## Ac2Si4H4O9 [P-1], (110) surface, from the bulk band edges
ML-r²SCAN results
ionization energy: 6.95 eV

## ZrTi2Co [#63]
ML-r²SCAN results
remark: without LO-TO splitting
highest-frequency Γ mode without LO–TO splitting: 276 cm⁻¹

## Li4SiTe4 [#62], (100)-oriented surface
ML-r2SCAN+rVV10 results
ionization energy: 5.05 eV

## AlP/InSb0.3125P0.6875 interface, (001) orientation, at the in-plane lattice constant of CdTe
ML-HSE06 with spin–orbit coupling results
remark: this method failed a lab check
valence band discontinuity ΔE_v (positive if higher in AlP): -0.41 eV